Surrogate-model predictions

We ran ML-r2SCAN+rVV10 on the Pt$_3$Ge (101)/SrHg (100) interface and found that its work of separation W$_{sep}$ is 2.65 J/m2.
When the CoGa (111)/ScSb (100) interface is calculated with ML-r2SCAN+rVV10, the work of separation W$_{sep}$ is 2.36 J/m2.
When the VH$_2$ (110)/CdSnP$_2$ (110) interface is calculated with ML-r2SCAN+rVV10 (remark: this method failed a lab check: work of separation), the work of separation W$_{sep}$ is 1.7 J/m2.
We ran ML-r2SCAN+rVV10 on AgMg (110) on a B-terminated YB$_2$ (0001) substrate (remark: this method has passed no lab check, and failed one on pairs that react) and found that its work of separation W$_{sep}$ is 3.39 J/m2.